Properties predicted by machine learning for materials that may not exist (not calculations)

formula & symmetry & case & functional & remark & result \\
\hline
Ba2IrZn & P42/mcm & Ir migration by the interstitial mechanism, path: the easiest & ML-r²SCAN on a learned potential's paths & - & migration barrier 0.82 eV \\
Cu4CrO7 & F-43m & (110) surface & an ML model of the study of adsorption in HSE06 (starting from r²SCAN's structures) & - & ΔE_ads(H2O) at the HSE06 level -0.76 eV \\
Ga3Mn2Ti (170) surface & Cmmm, #65 & - & ML-r2SCAN & - & work function φ 4.30 eV \\
GaS2 & P21/c & - & ML-r2SCAN & without LO-TO splitting & ω_max(Γ) 470 1/cm \\